At the ML-DFT-r2SCAN level, Ga₇Ag (Fm3̄m) shows a reflectance (650 nm) of 90.7 %.

At the ML-DFT-r2SCAN level, In₂Au₂La (P4/nmm) shows a reflectance (650 nm) of 57.9 %.